Within ML-r²SCAN, the (11-20) surface of SrZnGe (P-6m2) is found to have a surface energy of 0.93 J/m².
Within ML-HSE06 with spin–orbit coupling, Hg0.5Cd0.5S/GaAs on InP(001) (remark: this method failed a lab check) is found to have an electron barrier from the first layer into the second of 0.63 eV.